Output of a DFT surrogate for possibly hypothetical materials (not simulated directly):

We ran ML-r²SCAN on W4Al17 (C2/c) and found that its E_form is -0.15 eV atom⁻¹.

We ran ML-r²SCAN on tetragonal SiMoWCN5 (P4mm) and found that its E_form is -0.42 eV atom⁻¹.

We ran ML-r²SCAN on MgZr3Ti2 (P4/mmm) and found that its E_form is 0.03 eV atom⁻¹.

We ran ML-r2SCAN+rVV10 on monoclinic AgGeAs (C2) and found that its E_form is 0.03 eV atom⁻¹.